Machine-learning estimates, not calculations

ML-HSE06 predicts that a complex of B replacing a Si atom and Sn replacing a Si atom in β-Si3N4 (space group P63/m) has a stabilization energy of the pair in B_Si(-1) + Sn_Si(-2) → B_Si–Sn_Si(-3) of -0.59 eV.
estimated HSE06 gives the nearest-neighbour pair of the Si_Zr substitutional defect and Mn occupying one Hf site in HfZrO4 (space group Pc) (an ordered alloy) a pair binding energy (Mn_Hf(+2) + Si_Zr(+1) → Mn_Hf–Si_Zr(+3)) of 0.43 eV.
ML-HSE06 predicts that Cl on O's site next to Nb on Zr's site in monoclinic ZrO2 has a binding energy evaluated at the host's own trapped hole's level of -0.42 eV.
ML-HSE06 predicts that Mo at a site normally held by C and substitutional Nb on the C site side by side in 4H-SiC has a fixed-charge binding energy (q = +3) of -0.28 eV.
ML-HSE06 predicts that a complex of C at an O site and Sc in place of one Ga atom in β-Ga2O3 (space group C2/m) (remark: shallow levels aren't counted) has a transition level above valence band (+1/0) of 2.52 eV.
ML-estimated HSE06 predicts that the O_i defect and the Bi_Ge substitutional defect side by side in germanium has a binding energy (positive if they attract) (between neutral defects) of 0.01 eV.
ML-estimated HSE06 gives S at a site normally held by O as a nearest neighbour of Be occupying one Y site in cubic Y2O3 a binding energy (positive if they attract) (between neutral defects) of 2.08 eV.
ML-r2SCAN predicts that In in interstitial configuration with charge +1 in Cu2O (space group Pn-3m) (cuprite) has a long-range migration barrier of 0.48 eV.
ML-HSE06 predicts that a complex of one Sb atom in place of a host Ge atom and the C_i defect at nearest-neighbour separation in rutile GeO2 (remark: shallow levels aren't counted) has a +5/+3 level, VBM-referenced of 0.78 eV.
ML-predicted HSE06 gives In on the Ga site beside As substituting for Ga in zinc-blende GaP a Fermi-level-dependent binding energy at mid-gap of 0.09 eV.
estimated HSE06 gives a complex of a magnesium atom occupying a hafnium site and silicon in place of one oxygen atom in polar orthorhombic HfO2 (remark: shallow levels aren't counted) a -2/-4 ionization level above the VBM of 3.97 eV.
surrogate HSE06 hybrid DFT predicts that diffusion of carbon-site vanadium via carbon vacancies in C (carbon) (space group Fd-3m) (diamond-cubic, doubly negative) has a migration barrier of 6.53 eV.
ML-HSE06 predicts that a nearest-neighbor pair of interstitial N and C substituting for Be in wurtzite BeO has a pair binding energy at total charge -3 of 2.85 eV.
surrogate HSE06 predicts that one Pd atom in place of a host Si atom as a nearest neighbour of S at a site normally held by Si in c-Si has a fixed-charge binding energy (q = 0) of 1.72 eV.
estimated HSE06 predicts that a complex of a Hf_Ga substitution and strontium replacing a gallium atom in wurtzite GaN has a binding energy (positive if they attract) (Hf_Ga(+1) + Sr_Ga(0) → Hf_Ga–Sr_Ga(+1)) of 0.23 eV.
surrogate HSE06 gives Mn_int^0 in GaSb (space group F-43m) (zinc-blende) a migration barrier of 0.36 eV.
estimated HSE06 predicts that a single Se atom replacing O as a nearest neighbour of N at an interstitial site in hexagonal La2O3 (remark: shallow levels aren't counted) has a transition level for +2/+1 relative to the VBM of 1.93 eV.
ML-predicted HSE06 gives the Sc_Ti-Zn_Ti pair in rutile TiO2 (remark: shallow levels aren't counted) a transition level above valence band (0/-1) of 0.49 eV.
ML-estimated HSE06 predicts that interstitial Li next to interstitial vanadium (V, which isn't a vacancy) in alpha-quartz SiO2 (space group P3221) has a binding energy (positive if they attract) (Li_i(+1) + vanadium_i(-1) → Li_i–vanadium_i(0)) of 2.13 eV.
estimated HSE06 predicts that the Ba_Ga-Mo_Ga pair in zinc-blende GaAs has a binding energy (positive if they attract) (Ba_Ga(0) + Mo_Ga(+1) → Ba_Ga–Mo_Ga(+1)) of 0.56 eV.
ML-predicted HSE06 predicts that C on N's site next to Mn on Al's site in wurtzite AlN (space group P63mc) has a fixed-charge binding energy for C_N(+3) + Mn_Al(+2) → C_N–Mn_Al(+5) of 0.26 eV.
surrogate HSE06 predicts that the C_O-Lu_Si pair in Si2N2O (space group Cmc21) (remark: shallow levels aren't counted) has a -2/-3 thermodynamic level (from VBM) of 4.61 eV.
ML-HSE06 predicts that the Te-on-O substitution with Mn occupying one Hf site as its nearest neighbour in hafnon, HfSiO4 has a binding energy in the neutral charge state of 1.54 eV.
surrogate HSE06 gives Ta substituting for Al paired with an extra, interstitial H atom in α-Al2O3 (space group R-3c) a pair binding energy (Ta_Al(-2) + H_i(-1) → Ta_Al–H_i(-3)) of 0.53 eV.
surrogate HSE06 gives a sodium atom occupying a gallium site beside calcium substituting for zinc in crystalline InGaZnO4, with Ga and Zn ordered in rows (remark: shallow levels aren't counted) a transition level above valence band (0/-1) of 0.85 eV.
ML-estimated HSE06 predicts that the first-neighbour pair formed by interstitial Li and substitutional B on the Ge site in SiGe, ordered as zinc blende (the real alloy is random) has a binding energy (positive if they attract) (B_Ge(-1) + Li_i(+1) → B_Ge–Li_i(0)) of 0.3 eV.
ML-HSE06 gives the La_Ce substitutional defect in the first coordination shell of one Zn atom in place of a host Ce atom in ceria (CeO2) a neutral-state association energy of 1.01 eV.
ML-predicted HSE06 predicts that the O_i defect directly beside a single Ge atom replacing W in bulk 2H-WSe2 (remark: shallow levels aren't counted) has a transition level above valence band (0/-1) of 0.47 eV.
ML-estimated r2SCAN gives Hf atom at an interstitial site [0] in BAs (zinc-blende) a migration barrier of 2.63 eV.
estimated r2SCAN predicts that Mo migration by the interstitial mechanism in SnO2 (space group P42/mnm) (rutile, charge +1) has an activation energy for migration of 0.96 eV.
ML-estimated HSE06 gives a single Si atom replacing As with a single Mn atom replacing Al as its nearest neighbour in zinc-blende AlAs a reaction energy gain for Mn_Al(-1) + Si_As(-1) → Mn_Al–Si_As(-2) of -0.47 eV.
estimated HSE06 predicts that a complex of Zn on the O sublattice and the Zn monovacancy at nearest-neighbour separation in wurtzite ZnO has a binding energy (attraction positive) for Zn_O(+2) + v_Zn(0) → Zn_O–v_Zn(+2) of 5.57 eV.